Estimates for ideal, clean interfaces

According to ML-predicted r²SCAN+rVV10, a cubic TiRu(100)/trigonal CaMg$_2$Bi$_2$(10$\bar{1}$1) junction (remark: this method failed a lab check: work of separation) has a work of separation of 1.98 J/m^2.